At the ML-r2SCAN+rVV10 with HSE06 band edges level, ZrTe3 (001) [P2_1/m] deposited on Cu2ZnGeTe4 (001) [I-4] (remark: this method failed a lab check) shows a Φ_Bn of 0.29 eV.

According to ML-r2SCAN+rVV10 with HSE06 band edges, NbP (101) [I4_1md] deposited on InSe (0001) [P-6m2], fit 2 (remark: this method failed a lab check) has a Φ_Bn of 0.28 eV.